# Predictions of a model fitted to DFT for real and hypothetical materials

According to ML-r2SCAN meta-GGA, ScMg2Ir (Cmcm) has an interband part of Im ε(ω) at a photon energy of 1 eV of 28.2.

According to ML-r2SCAN meta-GGA, ZrAl2Zn (Pmmn) has an interband part of Im ε(ω) at a photon energy of 1 eV of 25.4.

According to ML-r2SCAN meta-GGA, NbV2Ni3 (C2/m) has an interband part of Im ε(ω) at a photon energy of 1 eV of 55.8.

At the ML-r²SCAN+rVV10 level, LiSn4Se5 (C2/m) shows an interband part of Im ε(ω) at a photon energy of 1 eV of 6.1.